Values estimated by a neural network for materials that may not exist

ML-DFT-HSE06 predicts that orthorhombic SnAuSrF₇ in Pma2 has a predicted VBM–CBM gap of 2.6 eV.
ML-DFT-HSE06 predicts that C14H13NOS in P21 has a predicted VBM–CBM gap of 3.9 eV.
ML-DFT-HSE06 predicts that triclinic BaAlO₄ in P1 has a predicted VBM–CBM gap of 3.2 eV.
ML-DFT-HSE06 gives monoclinic ZrF₄·3H₂O in P2₁/c a predicted VBM–CBM gap of 7.7 eV.
ML-DFT-HSE06 gives trigonal Zr₄AlSb₃IrPt₃ in P312 a predicted VBM–CBM gap of 0.5 eV.
ML-DFT-HSE06 gives tetragonal CuAgCs₂F₆ in I4/mmm a predicted VBM–CBM gap of 1.8 eV.
ML-DFT-HSE06 gives monoclinic Tl₂B₆O₁₁ in Cc a predicted VBM–CBM gap of 3.8 eV.
ML-DFT-HSE06 predicts that orthorhombic Ni₉Sc₄Ge₂S₅ in Immm has a predicted VBM–CBM gap of 0.0 eV.